A fitted model's guesses (not calculations)

- MnTe [P63/mmc]: ML-r2SCAN, quasi-harmonic to first order average linear CTE at 300 K (r2SCAN) 17.2 ppm/°C
- Rh2Ge5 [P63/mmc, No. 194]: ML-DFT-r2SCAN mean linear CTE at 300 K 12.7 ppm/°C
- Np5Si3 [I4/mcm]: ML-DFT-r2SCAN mean linear CTE at 300 K 11.6 ppm/°C
- NbV2Fe3 [P4/mmm, No. 123]: ML-DFT-r2SCAN mean linear CTE at 300 K 8.5 ppm/°C
- TiV [Cmcm]: ML-r2SCAN, quasi-harmonic to first order average linear CTE at 300 K (r2SCAN) 8.8 ppm/°C
- Sc3Se4 [Fm-3m, No. 225]: ML-r2SCAN, quasi-harmonic to first order average linear CTE at 300 K (r2SCAN) 12.4 ppm/°C
- Nb2AlZn2SnPt2 [P21/c, No. 14]: ML-r2SCAN, quasi-harmonic to first order average linear CTE at 300 K (r2SCAN) 9.3 ppm/°C
- BaIr2Sn2 [P4/nmm, No. 129]: ML-DFT-r2SCAN mean linear CTE at 300 K 10.9 ppm/°C
- CoSc4S8 [C2/m, No. 12]: ML-r2SCAN, quasi-harmonic to first order average linear CTE at 300 K (r2SCAN) 12.8 ppm/°C
- TiNbGaC [P-6m2]: ML-r2SCAN, quasi-harmonic to first order average linear CTE at 300 K (r2SCAN) 7.1 ppm/°C
- Li3B4C4 [P2/m]: ML-r2SCAN, quasi-harmonic to first order average linear CTE at 300 K (r2SCAN) 9.2 ppm/°C
- Zn4Be3Si3O13 [P-43n]: ML-r2SCAN, quasi-harmonic to first order average linear CTE at 300 K (r2SCAN) 3.3 ppm/°C
- Ta4MnGa4Tc3Ru4 [Cm, No. 8]: ML-r2SCAN, quasi-harmonic to first order average linear CTE at 300 K (r2SCAN) 6.7 ppm/°C
- Cu4FeSn [F-43m, No. 216]: ML-r2SCAN, quasi-harmonic to first order average linear CTE at 300 K (r2SCAN) 18.1 ppm/°C
- VP4O12 [C2/m]: ML-r2SCAN, quasi-harmonic to first order average linear CTE at 300 K (r2SCAN) 14.6 ppm/°C
- Ca2Ta2O7 [P21]: ML-r2SCAN, quasi-harmonic to first order average linear CTE at 300 K (r2SCAN) 8.7 ppm/°C
- ZrPt5 [Cmmm, No. 65]: ML-DFT-r2SCAN mean linear CTE at 300 K 8.9 ppm/°C
- OIr2 [P6222, No. 180]: ML-DFT-r2SCAN mean linear CTE at 300 K 6.3 ppm/°C
- Ta5Ru [C2/m]: ML-r2SCAN, quasi-harmonic to first order average linear CTE at 300 K (r2SCAN) 5.9 ppm/°C
- CaPdVSi2 [C2, No. 5]: ML-r2SCAN, quasi-harmonic to first order average linear CTE at 300 K (r2SCAN) 10.4 ppm/°C
- Ba2HfO4 [Pnma, No. 62]: ML-r2SCAN, quasi-harmonic to first order average linear CTE at 300 K (r2SCAN) 11.8 ppm/°C
- NdGeSbO6 [Aea2]: ML-DFT-r2SCAN mean linear CTE at 300 K 4.8 ppm/°C
- LaRuGe3 [I4mm, No. 107]: ML-r2SCAN, quasi-harmonic to first order average linear CTE at 300 K (r2SCAN) 10.2 ppm/°C
- La9Ga2Rh2 [P31c, No. 159]: ML-r2SCAN, quasi-harmonic to first order average linear CTE at 300 K (r2SCAN) 11.0 ppm/°C
- Mn3GeC [Pm-3m]: ML-DFT-r2SCAN mean linear CTE at 300 K 12.4 ppm/°C
- SiW6O12 [R3, No. 146]: ML-r2SCAN, quasi-harmonic to first order average linear CTE at 300 K (r2SCAN) 2.8 ppm/°C
- Ti2PdZn3 [Fmmm, No. 69]: ML-DFT-r2SCAN mean linear CTE at 300 K 12.8 ppm/°C
- MgMnN2 [Pna21, No. 33]: ML-r2SCAN, quasi-harmonic to first order average linear CTE at 300 K (r2SCAN) 4.6 ppm/°C
- CaHf3B2Pd5C5 [F-43m, No. 216]: ML-DFT-r2SCAN mean linear CTE at 300 K 7.7 ppm/°C
- Sr3Ga5 [P2/m, No. 10]: ML-r2SCAN, quasi-harmonic to first order average linear CTE at 300 K (r2SCAN) 17.0 ppm/°C
- SmOCl [R-3m]: ML-r2SCAN, quasi-harmonic to first order average linear CTE at 300 K (r2SCAN) 14.3 ppm/°C
- Y2RhZn16 [R3m, No. 160]: ML-r2SCAN, quasi-harmonic to first order average linear CTE at 300 K (r2SCAN) 17.1 ppm/°C